Surrogate-model predictions:

[ML-r2SCAN and r2SCAN+rVV10] trigonal FrHo3Rb2S6 in P-3: ε(0) = 11.4
[ML-r2SCAN+rVV10] monoclinic C2Li6N4S2 in C2/c: shear modulus = 20.4 GPa
[ML-r2SCAN] tetragonal BiPd5Sn in P4/mmm: ωp = 4.43 eV
[ML-r2SCAN] amorphous Al2O3–crystalline RuTaC2 interface, interfacial oxygen 2 nm⁻² (remark: a learned potential made the glass): work of separation with slabs frozen at the interface geometry = 2.45 J/m²
[ML-r2SCAN+rVV10] orthorhombic Ca7Pt3Rh7Sr7Y4 in Pmma: shear modulus = 20.9 GPa
[ML-HSE06] rhombohedral As2CaO7Rb2 (0001) surface in R32, from the bulk band edges: ionization energy = 5.97 eV
[an ML model of the study of a defect (r2SCAN+rVV10, against HSE06's band edges)] rhombohedral S2W in R3m, interstitial H atom (H(i)) (remark: further charges may be stable): defect formation energy for a midgap Fermi level, minimized over the allowed atomic chemical potentials = 2.28 eV
[ML-r2SCAN] monoclinic AlCdNaP2 in P2/m: αV/3 at 300 K = 15.2 ppm/°C
[ML-r2SCAN] Zr0.68Mg0.04N0.28 glass (2.648 g/cm3) (remark: a learned potential made the glass): εs = 17.7
[ML-r2SCAN] trigonal SeTa2 in P-3m1: shear modulus = 39.6 GPa
[ML-r2SCAN] orthorhombic Ge5Ni4RhSr4 (100) surface in Pnma: specific surface energy = 0.96 J/m²
[ML-r2SCAN with hybrid band edges] 4H-SiC channel with an amorphous Y0.9Ta0.1O1.6 dielectric (remark: a learned potential made the glass; this method failed a lab check): conduction-band offset ΔEc (barrier for electrons) = 0.03 eV
[ML-r2SCAN+rVV10] orthorhombic GaS5ScSr2 (310) surface in Cmc2_1: ionization energy = 5.33 eV
[ML-PBEsol] trigonal Ga2LaMg2 in P-3m1: shear modulus = 35.1 GPa
[ML-r2SCAN+rVV10 with HSE06 band edges] Zn3CdTe4 in P3m1, N on Te's site, in the growth that favours it most (remark: further charges may be stable): formation energy (EF = Eg/2) = 1.77 eV
[ML-r2SCAN with HSE06 band edges] Mg2MoO4 in P4122, interstitial O (remark: further charges may be stable): (+1/0) level relative to the valence band maximum = 0.63 eV